Calculated results with some random noise added

Q: What does approximate HSE06 give for C on O's site next to Sn on Hf's site in monoclinic HfO2 (P21/c)?
A: The trap level Et − Ev (4+/2+) is 2.99 eV.